Estimates only: a machine-learned model predicted what each named method would give, and no value below is a calculation or measurement. Some random noise has been added.

For a system consisting of P on the N sublattice and the Hf interstitial in adjacent positions in the GaN lattice (remark: all defects neutral), the estimated HSE06 defect-defect binding energy is 0.9 eV.
In this work, the binding energy (drop in energy from two distant neutral defects to one neutral pair) for the nearest-neighbour pair of a single Se atom replacing C and Co at an interstitial site in 3C-SiC at the estimated HSE06 level is about 0.4 eV.
The table lists the estimated HSE06 neutral-pair binding energy (positive when the pair is more stable than its separate neutral parts) for a pair of adjacent defects in SiC (P63mc) comprising Bi on the C sublattice and interstitial Au as about 1.77 eV.
The neutral-pair binding energy for Ti occupying one In site next to a single Au atom replacing In in InGaAs2, according to estimated HSE06, is 1.0 eV.
With exchange and correlation described by estimated HSE06, the defect binding energy (pair and separate parts all uncharged, positive means bound) for the 1NN complex of Sc occupying one Mg site with the N-on-O substitution in rock-salt MgO is 4.9 eV.
